Learned estimates of DFT results for known or invented materials (not first-principles results).

| Compound | Space group | System | Functional | Remark | Result |
|---|---|---|---|---|---|
| monoclinic MnCeBa$_2$O$_5$(011) surface | P2$_1$/c, No. 14 | - | an ML model of the study of adsorption in HSE06+D4 (starting from r²SCAN's structures) | - | adsorption energy of O by HSE06+D4 0.77 eV |
| GaAs/InAs$_{0.375}$P$_{0.625}$ on In$_{0.625}$Al$_{0.375}$As(001) | - | - | ML-HSE06+SOC | this method failed a lab check | electron barrier from the first layer into the second -0.05 eV |
| tetragonal PaK$_2$FrF$_8$ | I-4m2, No. 119 | - | ML-r2SCAN | - | hole mass 13.7 m_e |
| rhombohedral Sr$_7$CeB$_6$O$_{18}$(10-11) surface | R-3, No. 148 | from the bulk band edges | ML-HSE06 | - | ionization potential 6.60 eV |
| monoclinic V$_2$BaSiO$_8$ | C2/m, No. 12 | neutral oxygen monovacancy (v$_{O}$), O-rich regime | ML-r2SCAN | - | defect formation energy 4.46 eV |
| amorphous Si$_{0.54}$Al$_{0.24}$Ta$_{0.22}$O$_x$ | - | - | ML-r²SCAN+rVV10 | a learned potential made the glass | density 3.61 g/cm³ |
| Al$_{0.375}$Ga$_{0.625}$Sb/In$_{0.75}$Ga$_{0.25}$As$_{0.9375}$P$_{0.0625}$ on InAs(001) | - | - | ML-HSE06+SOC | this method failed a lab check | electron barrier from the first layer into the second -1.20 eV |
| Si$_{0.28125}$Ge$_{0.71875}$/Si$_{0.75}$Ge$_{0.25}$ on Si$_{0.5}$Ge$_{0.5}$(001) | - | - | ML-HSE06+SOC | this method failed a lab check | electron barrier from the first layer into the second -0.37 eV |
| Cd4Te3S | P-43m | - | ML-r²SCAN+rVV10 | - | mean electron mass 0.112 electron masses |
| cubic Pt$_{16}$Fe$_6$Si$_7$ | Fm-3m, No. 225 | - | ML-r²SCAN+rVV10 | - | bulk modulus 227 GPa |
| rhombohedral Zn$_9$Ge$_8$Ta$_2$O$_{30}$ | R3, No. 146 | - | ML-r2SCAN | - | energy of formation -1.92 eV per atom |
| monoclinic WSnLiRb$_4$O$_3$F$_9$(001) surface | Pm, No. 6 | - | ML-r2SCAN | - | surface energy 0.22 J/m² |
| hexagonal In$_4$Te$_3$S | P6$_3$mc, No. 186 | nitrogen replacing sulfur (N$_{S}$) | ML-r²SCAN+rVV10 with HSE06 band edges | further charges may be stable | transition level above valence band (0/-1) 0.07 eV |
| monoclinic VSrF$_6$ | C2/m, No. 12 | - | ML-r²SCAN+U | - | hole mass 17.8 m_e |
| tetragonal MgNaRb$_2$Cl$_6$ | I4/mmm, No. 139 | - | ML-GW (G0W0 from r²SCAN) | - | predicted band gap 2.32 eV |
| cubic Mo$_3$V | Fm-3m, No. 225 | - | ML-r2SCAN | without LO-TO splitting | top optical phonon 274 cm⁻¹ |